{"formula": "amorphous As57Sc43 oxide", "xc": "ML-DFT-HSE06", "remark": "a learned potential made the glass", "predicted electronic band gap taking tail states into account [eV]": 4.84}
{"formula": "Ni8Ga3InSe4S8 (010)", "sg": "P1", "xc": "ML-DFT-r2SCAN", "surface energy per unit area [J/m²]": 0.52}
{"formula": "NiCoNa4O4", "sg": "F-43m", "xc": "ML-r²SCAN+rVV10", "predicted electronic band gap [eV]": 1.10}
{"formula": "BaGeO2(SO4)", "sg": "P21/c", "xc": "ML-DFT-HSE06", "optical permittivity ε_opt": 2.80}
{"formula": "Zn0.8125Mg0.1875Se/In0.375Ga0.625As0.625P0.375 on InP(110)", "xc": "ML-HSE06 + spin-orbit coupling", "remark": "this method failed a lab check", "barrier height for holes going from the first layer to the second layer [eV]": -0.95}
{"formula": "MnSi2B2O8", "sg": "P21/c", "case": "(010) surface", "xc": "ML-r²SCAN+U", "VBM depth below vacuum [eV]": 6.61}
{"formula": "amorphous Al55Si34Ta11 oxide", "xc": "ML-r²SCAN with HSE06's shift", "remark": "a learned potential made the glass; this method failed a lab check", "predicted Tauc-plot optical bandgap [eV]": 5.42}
{"formula": "non-crystalline Si0.64Ca0.36O0.82N0.547", "xc": "ML-r²SCAN+rVV10", "remark": "a learned potential made the glass", "formation energy per atom (E_form) [eV atom⁻¹]": -2.37}
{"formula": "Ni2Cu7Fe14CrHf7", "sg": "Pmmn", "xc": "ML-DFT-r2SCAN", "plasma frequency ωp [eV]": 2.53}
{"formula": "HgRb2SiTe4", "sg": "I-42m", "xc": "ML-r²SCAN+rVV10", "predicted electronic band gap [eV]": 1.09}
{"formula": "Ba2PtSbO6", "sg": "Amm2", "case": "(100) surface", "xc": "ML-DFT-r2SCAN", "workfunction [eV]": 3.16}
{"formula": "amorphous Hf67Lu18Zr8Ta7 oxide", "xc": "ML-r²SCAN+rVV10", "remark": "a learned potential made the glass", "material density [g cm⁻³]": 9.06}
{"formula": "non-crystalline 48.9SiO2–40BaO–11.1Nb2O5 (mol%)", "xc": "ML-r²SCAN+rVV10", "remark": "a learned potential made the glass", "Young's modulus [GPa]": 52.7}
{"formula": "Ba3GeSe4 (010)", "sg": "Pm", "xc": "ML-DFT-r2SCAN", "surface energy per unit area [J/m²]": 0.39}
{"formula": "Mo(Cd) alloy at 400 K", "xc": "ML-DFT-r2SCAN", "GB segregation free energy [eV]": -1.04}
{"formula": "Cd4ScLi3K3CsTe9", "sg": "I-4", "xc": "ML-DFT-HSE06", "predicted electronic band gap [eV]": 2.59}
{"formula": "CoMg3Cs5H13 (01-1)", "sg": "P1", "xc": "ML-DFT-r2SCAN", "surface energy per unit area [J/m²]": 0.21}
{"formula": "TiHfN2H2", "sg": "Pmm2", "xc": "ML-DFT-HSE06", "predicted electronic band gap [eV]": 1.05}
{"formula": "a-Pr0.7Zn0.3O0.82N0.35/GaN heterojunction", "xc": "ML-r²SCAN with hybrid band edges", "remark": "a learned potential made the glass; this method failed a lab check; 4f levels left out", "conduction-edge offset (insulator relative to the semiconductor) [eV]": 0.45}
{"formula": "KCl(100)/KPrS2(0001)", "xc": "ML-r²SCAN+rVV10", "remark": "this method failed a lab check", "work of separation per unit area [J/m²]": 0.28}
{"formula": "Ni3VP4O16", "sg": "Pm", "xc": "ML-DFT-HSE06", "predicted electronic band gap [eV]": 0.79}
{"formula": "BaPt2SnSb", "sg": "P21/m", "case": "Sn and Pt on each other's sites, charge: 0", "xc": "ML-DFT-r2SCAN", "formation energy of a close antisite pair [eV]": 1.50}
{"formula": "Mg5Si3Ge2Sb4P6", "sg": "I-4", "case": "Mg migration by the interstitial mechanism, charge: 2, path: the easiest", "xc": "ML-HSE06 on a learned potential's paths", "activation barrier for hopping [eV]": 0.54}
{"formula": "ZrNCl monolayer/Cr(110) interface", "xc": "ML-r²SCAN+rVV10 with HSE06 band edges", "remark": "this method failed a lab check", "φBn [eV]": -0.08}
{"formula": "Cu2Nd2Ba4O9", "sg": "P-4n2", "xc": "ML-DFT-r2SCAN", "enthalpy of formation [eV atom⁻¹]": -2.64}
{"formula": "magnesium sulfide (20-23)", "sg": "P63/mmc", "xc": "ML-DFT-r2SCAN", "surface energy per unit area [J/m²]": 0.82}
{"formula": "C8H15ClN4O3 (010)", "sg": "P-1", "xc": "ML-DFT-r2SCAN", "surface energy per unit area [J/m²]": 0.10}
{"formula": "ZrTeO5 (010)", "sg": "P21/c", "xc": "ML-r²SCAN+rVV10", "VBM depth below vacuum [eV]": 7.73}
{"formula": "Zn0.125Cd0.8125Mg0.0625Se/InGaAs (37.5% In) on GaAs(001)", "xc": "ML-HSE06 + spin-orbit coupling", "remark": "this method failed a lab check", "barrier height for electrons going from the first layer to the second layer [eV]": 0.14}
{"formula": "Rh(001)–ZrO2(110) (polar orthorhombic hafnia type) interface", "xc": "ML-r²SCAN+rVV10 with HSE06 band edges", "φBn [eV]": 2.59}
{"formula": "HfTi3N2", "sg": "Imma", "case": "(001) surface", "xc": "ML-DFT-r2SCAN", "workfunction [eV]": 3.51}
{"formula": "Ni4Ag5 (110)", "sg": "Cmcm", "xc": "ML-DFT-r2SCAN", "surface energy per unit area [J/m²]": 1.24}